| formula | space group | case | method | remark | result |
|---|---|---|---|---|---|
| melt-quenched amorphous Ge0.47Te0.39Sb0.14 | - | - | an ML model of a learned potential | - | dens. 5.45 g/cm^3 |
| Sm2Te3 | Immm | (123) surface | ML-r²SCAN+rVV10 | - | surface energy 0.47 J m⁻² |
| 1L PtSe2 on a Rh(110) electrode | - | - | ML-r²SCAN+rVV10 | - | unrelaxed work of separation W_sep 1.98 J m⁻² |
| LaInSb2O8 | C2/c | - | ML-r2SCAN | without LO-TO splitting | top zone-centre optical mode 742 cm⁻¹ |
| largely disordered La3Ta on amorphous Al2O3 with 4.5 O/nm² between them | - | - | ML-r2SCAN | a learned potential made the glass | unrelaxed work of separation 3.33 J m⁻² |
| B19H16N2 | P-1 | - | ML-r²SCAN+rVV10 | - | estimated energy band gap 3.78 eV |
| Mn2SnF6 | P31c | - | ML-r²SCAN+U | - | conduction-band effective mass 0.98 m₀ |
| ZnV2O6 | C2/m | O-site F, under the most favorable growth conditions for the defect | ML-r²SCAN with HSE06 band edges | further charges may be stable | defect formation enthalpy with the Fermi energy at midgap -0.24 eV |